We used a machine-learned model to estimate what the named method would give for every value below; these are not calculations or measurements. Some random noise has been added.

[estimated hybrid DFT (HSE06)] The binding energy Eb for neutral defects (isolated defects minus complex) for Be on a lattice site neighboring Mo on a lattice site in diamond-cubic Ge is about 0.6 eV.
Density functional theory with estimated hybrid DFT (HSE06) puts the binding energy (positive if they attract) (between neutral defects) for interstitial Ag adjacent to substitutional N in Ge at 0.9 eV.
Note that the estimated hybrid DFT (HSE06) cumulative binding energy for a complex of one vacancy and two B and one N on adjoining lattice sites in diamond cubic Si (Fd-3m) (remark: all defects neutral) is about 4.2 eV.
Property: complex binding energy (neutral pair from neutral constituents, energy cost of separating the pair); system: In on Si's site next to Mg on Si's site in diamond cubic Si (Fd-3m); estimated hybrid DFT (HSE06) value: about 0.4 eV.
